Estimates, from a fitted model

# ML-estimated band gap E_g [eV]; ML-estimated thermal conductivity k [W/(m K)]
Ta1.92Nb0.08S5: 0.9 2.46
Tb0.59Sr0.41MnO3: 1.2 5.0
Cl5CrMn: 2.5 1.45
KYHgSe3 (Cmcm, no. 63): 2.4 0.81
Li2Se4SiSr: 3.3 1.50
KIn0.2Sc0.8S2O6: 5.0 1.95
TlPrS2: 2.0 1.19
Zn0.19Cd0.81Se: 1.8 3.15
Hg1.84Zn0.16SnSe4: 1.0 0.70
Rb2BaGeS4: 3.7 0.92
Ge3Bi2.97Nd0.03O10.5: 3.5 1.73
SiHgSb2: 0.31 2.39
MgB2Se4: 2.9 5.3
Ca2ZnNi2Se2O2: 1.2 3.68
Li0.1Cu1.9CdGeS4: 2.0 2.01
K3Al3Sn7S20: 2.6 1.04
SeI6O2 (C2/c, no. 15): 1.4 0.82
MgLi2SnSe4: 2.3 2.99
Ca2LiReO6: 2.5 2.47
EuNi3Mn4O12 (Im-3): 1.2 4.17
Sr2FeGe2O7: 2.9 2.11
SrHoCuS3: 2.5 1.57
Fe3HCl2O4: 2.1 5.8
TeBiO4: 2.9 1.81